Estimates, from a fitted model

Columns: ML-estimated electron affinity [eV]; ML-estimated Debye temperature [K]; ML-estimated band gap [eV]; ML-estimated modulus of rigidity [GPa]
GdP2 is 3.8 345 0.79 49.6
CH6NGeCl3 is 2.9 213 4.3 5.2
Ge3Pd2S8 is 4.4 212 2.0 13.4
KFeBr3 is 3.3 156 3.0 8.1
Zn2NiTe2S is 4.3 235 0.67 24.4
BaSr2Sb2 is 2.1 179 1.6 15.8
Cs2AgBiBr5.2I0.8 is 3.7 133 2.2 8.7
Rb3Pb2 is 1.7 109 0.24 5.6